Estimated by a model fitted to DFT

Q: What does surrogate HSE06 give for fluorine in place of one oxygen atom next to sulfur substituting for oxygen in Hf0.5Zr0.5O2 in hafnia's polar orthorhombic form, with Hf and Zr in alternate (001) planes?
A: The energy gain upon F_O(+1) + S_O(+6) → F_O–S_O(+7) is -0.68 eV.